Estimates, from a fitted model

compound | ML-estimated heat of formation [eV/atom]
LaCu5 is -0.13
neodymium pyrogermanate is -2.90
YbCsTe$_2$ is -1.51
CN6 is 0.70
Y$_{1.91}$P$_{0.0108}$As$_{0.0431}$O$_3$ is -3.90
EuOF is -3.81
Fd-3m ClSi is -0.79
P2S is -0.21
HgCs$_4$Br$_6$ is -1.69
Cmcm BrDy3O4 is -3.68
Ba2GeO4 is -2.83
AlMn$_9$N$_7$ is -0.59
K4Cu4F17 is -2.13
CuRb$_2$Cs$_4$Si$_2$S$_8$ is -1.31
cobalt indate is -1.75
ordered Mg$_{0.6}$Zn$_{0.4}$ (P-3m1) is -0.11